# Approximate values from a learned model (not simulated directly)

compound, method, remark, predicted band gap energy by the Tauc method [eV]
Zn0.49Nb0.35S0.16 glass, ML-r2SCAN with HSE06's shift, a learned potential made the glass; this method failed a lab check, 2.58